Surrogate-model predictions

Calculations on Cu (111) on top of NdCd (110) with ML-estimated r2SCAN+rVV10 yield an ideal work of separation of 2.5 J m⁻². With ML-estimated r2SCAN+rVV10, we obtain for PtSn₂ (111) on top of ThN (111) an ideal work of separation of 2.46 J m⁻². With ML-estimated r2SCAN+rVV10, we obtain for Pb (111) on top of Cu (110) an ideal work of separation of 2.07 J m⁻². Calculations on Pm-3m PrHg(111) on P63/mmc Zr(10-10) with ML-estimated r2SCAN+rVV10 yield an ideal work of separation of 2.43 J m⁻².